Values estimated by a neural network

crystal & symmetry & case & theory & remark & result \\
\hline
interface of InGaAs (In fraction 0.5) with InAsSb (Sb fraction 0.0625), coherently strained to (001)-oriented InP & - & - & ML-HSE06+SOC & this method failed a lab check & electron barrier from the first layer into the second -0.2 eV \\
interface of InGaAs (In fraction 0.75) with AlGaSb (Al fraction 0.1875), coherently strained to (001)-oriented InP$_{0.5}$Sb$_{0.5}$ & - & - & ML-HSE06+SOC & this method failed a lab check & electron barrier from the first layer into the second 1.0 eV \\
PdSn contact to 3C-SiC(110) & - & - & ML-r²SCAN & - & interface energy 2.2 J/m² \\
orthorhombic Bi$_{3}$GaBa & Pmn2$_{1}$ & - & ML-r²SCAN+rVV10 & - & bulk modulus 34 GPa \\
HfO$_{2}$–BeRu$_{3}$ interface & - & - & ML-r²SCAN & a learned potential made the glass & unrelaxed work of separation 2.6 J/m² \\
interface of PbSnO$_{3}$ with CaHf$_{0.5}$Sn$_{0.5}$O$_{3}$, coherently strained to (001)-oriented GdScO$_{3}$ & - & - & an ML model of a dielectric-dependent hybrid+SOC & this method failed a lab check & electron barrier from the first layer into the second 2.5 eV \\
monoclinic Sn$_{12}$Te$_{5}$Se$_{9}$S$_{10}$ & C2/m & - & ML-r²SCAN+rVV10 & - & bulk modulus 30 GPa \\
Ag2ZnSnS4 & I-42m & N on Sn's site & ML-r²SCAN with HSE06 band edges & further charges may be stable & transition level above valence band (+1/0) 0.7 eV \\
rhombohedral BiBe$_{2}$SbO$_{6}$ & R3 & - & ML-r²SCAN & - & static dielectric constant 21 \\
VPt contact to Si(100) & - & - & ML-r²SCAN & - & interface energy 0.3 J/m² \\
bilayer of LuHI & - & - & ML-r²SCAN+rVV10 & this method failed a lab check & work of separation 0.25 J/m² \\
CoSn on amorphous HfO2 & - & - & ML-r²SCAN & a learned potential made the glass & unrelaxed work of separation 0.4 J/m² \\
monoclinic Sn$_{8}$AlHf$_{7}$F$_{49}$ & C2 & (100) slab, from the bulk band edges & ML-r²SCAN+rVV10 & - & ionization energy 7.3 eV \\
hexagonal InAsSe$_{4}$ & P$\bar{6}$m2 & - & ML-r²SCAN+rVV10 & without LO-TO splitting & highest zone-center phonon 276 cm⁻¹ \\
orthorhombic CdK$_{2}$O$_{2}$ & Pbcn & indium-for-cadmium substitution & ML-HSE06 & further charges may be stable & transition level above valence band (+1/0) 2.6 eV \\
interface of InGaAs (In fraction 0.5625) with MgSe, coherently strained to (001)-oriented ZnSe & - & - & ML-HSE06+SOC & this method failed a lab check & hole barrier from the first layer into the second 1.9 eV \\
tetragonal TiMn$_{2}$S$_{4}$ & P4$_{1}$22 & neutral sulfur monovacancy, μ_S at the S-rich limit & ML-r²SCAN & - & formation energy 2.5 eV \\
V2H on AlGaAs2(001) & - & - & ML-r²SCAN with HSE06 band edges & this method failed a lab check & electron barrier 0.9 eV \\
monoclinic Ni$_{2}$LaSb$_{3}$PO$_{14}$ & C2/c & - & ML-r²SCAN+U & - & electron effective mass 8 electron masses \\
amorphous Si$_{28}$S$_{72}$ & - & - & ML-HSE06 & a learned potential made the glass & estimated gap without tail states 3.8 eV \\
Ru2CrIr & Fm-3m & (110) surface & ML-RPBE & - & adsorption energy of OH by RPBE -0.5 eV \\
monoclinic Ga$_{2}$ZnSe$_{4}$ & C2 & - & ML-r²SCAN and r²SCAN+rVV10 & - & static dielectric constant 10 \\
orthorhombic Ta$_{3}$O$_{7}$Cl & Cmm2 & (150) slab & ML-r²SCAN & - & surface energy 0.8 J/m² \\
orthorhombic CuPdY$_{3}$ & Cmcm & - & ML-r²SCAN & - & shear modulus 28 GPa \\